Surrogate-model predictions

ZrTe2 (0001) (P-3m1)/AlN (0001)B (P6_3mc) stack
functional: ML-estimated r²SCAN+rVV10
remark: this method failed a lab check: work of separation
work of separation per unit area: 0.7 J m⁻²

ZnCr2O4 (110) (Fd-3m)/NdPdBi (110) (F-43m) stack
functional: ML-estimated r²SCAN+rVV10
work of separation per unit area: 2 J m⁻²

Ni2Ge (100) (Pnma)/BaZnOS (011) (Cmcm) stack
functional: ML-estimated r²SCAN+rVV10
remark: this method failed a lab check: work of separation
work of separation per unit area: 1.3 J m⁻²

Pm-3m RuAl(110) on P4/mbm Nb3Si2(100)
functional: ML-estimated r²SCAN+rVV10
work of separation per unit area: 4.2 J m⁻²

Fd-3m YNi2(100) on P4/nmm PrSF(001)
functional: ML-estimated r²SCAN+rVV10
remark: this method failed a lab check: work of separation
work of separation per unit area: 1.8 J m⁻²

Fe3Al2Si3 (001) (P-1)/RuGa2 (001) (Fddd) stack
functional: ML-estimated r²SCAN+rVV10
work of separation per unit area: 3.2 J m⁻²

Pa-3 PdSb2(111) on P63/mmc AlTi4N3(0001)
functional: ML-estimated r²SCAN+rVV10
work of separation per unit area: 3.5 J m⁻²

Fm-3m Pb(111) on P-6m2 WC(10-10)
functional: ML-estimated r²SCAN+rVV10
work of separation per unit area: 1.8 J m⁻²

TiN (001) deposited on monoclinic tungsten trioxide-structured WO3 (001)
functional: ML-estimated r²SCAN+rVV10
remark: this method failed a lab check: a work of adhesion's change between two substrates
interface separation energy: 1.3 J m⁻²

PtIn2 (111) (Fm-3m)/Ti5Si3 (0001) (P6_3/mcm) stack
functional: ML-estimated r²SCAN+rVV10
work of separation per unit area: 3 J m⁻²

Ga (010) deposited on tungsten carbide-structured MoC (10−11)
functional: ML-estimated r²SCAN+rVV10
remark: this method has passed no lab check, and failed one on pairs that react
interface separation energy: 2.9 J m⁻²

PtAl (110) (P2_13)/ZrSe2 (0001) (P-3m1) stack
functional: ML-estimated r²SCAN+rVV10
remark: this method failed a lab check: work of separation
work of separation per unit area: 0.9 J m⁻²